Estimates from a network trained on simulations for materials that may not exist (not first-principles results).

Formula  Theory  Remark  E_c − E_F at the interface [eV]
NbCr₂ on top of In₂AsP (001)  ML-r2SCAN with HSE06 band edges  this method failed a lab check  0.00
MgRh on GaN(000-1)  ML-r2SCAN with HSE06 band edges  this method failed a lab check  1.47
LaIr2 on InGaP2(001)  ML-r2SCAN with HSE06 band edges  this method failed a lab check  0.60
TaNi₃ on top of CdTe (001)  ML-r2SCAN with HSE06 band edges  this method failed a lab check  0.54
TiB on top of 4H-SiC (0001̄)  ML-r2SCAN with HSE06 band edges  this method failed a lab check  0.91
V₃Rh on top of 3C-SiC (100)  ML-r2SCAN with HSE06 band edges  this method failed a lab check  0.43
MoRh₃ on top of GaAs (100)  ML-r2SCAN with HSE06 band edges  this method failed a lab check  0.69
LaB6 on CdSe(000-1)  ML-r2SCAN with HSE06 band edges  this method failed a lab check  0.01